Formula, Symmetry, Theory, Conduction-band effective mass [m₀]
Ca₃GaN₃, No. 4, ML-r2SCAN meta-GGA, 0.32
PbYON, No. 2, ML-r2SCAN meta-GGA, 0.57
LiAl₃SiAs₂, No. 3, ML-r2SCAN meta-GGA, 0.38
BaAl2Br8, P21/c, ML-r2SCAN+rVV10, 0.41